ML-r2SCAN+rVV10 with HSE06 band edges gives a KAlF4(001) (P4/mbm)/GeTe(100) (Fm-3m) junction a valence band offset Ev(KAlF4) − Ev(GeTe) of -3.50 eV. ML-r2SCAN+rVV10 with HSE06 band edges predicts that a SrSi6N8(010) (Imm2)/CuInSe2(110) (I-42d) junction has a valence band offset Ev(SrSi6N8) − Ev(CuInSe2) of -1.20 eV.